| formula | space group | case | method | remark | acceptor ionization energy (0/-) [eV] |
|---|---|---|---|---|---|
| hexagonal yttrium nickel oxide YNiO₂ | P6₃/mmc, #194 | I_O | ML-HSE06 | further charges may be stable | 2.2 |